Estimated by a model fitted to DFT

* SiC, vacancy-mediated Sn_Si (V_Si partner) carrying total charge +1, 4H: estimated r2SCAN rate-limiting migration barrier 6.23 eV
* zinc-blende ZnTe, F_Te-V_Te pair [+1]: ML-estimated r2SCAN rate-limiting migration barrier 1.9 eV
* anatase TiO2, substitutional Re on the Ti sublattice diffusing with a Ti vacancy in the -3 charge state: ML-predicted r2SCAN migration barrier 2.85 eV
* GaP (F-43m), Na interstitial with charge +1, zinc-blende: ML-estimated r2SCAN migration barrier 1.05 eV
* AlAs (F-43m), interstitial oxygen diffusion, zinc-blende, charge 0: ML-estimated r2SCAN migration enthalpy 2.06 eV